Output of a DFT surrogate for real and hypothetical materials.

ML-r2SCAN with HSE06 band edges predicts that a film of CaSi$_2$ on O-terminated diamond (111) (remark: this method failed a lab check) has an n-type Schottky barrier height of 3.34 eV.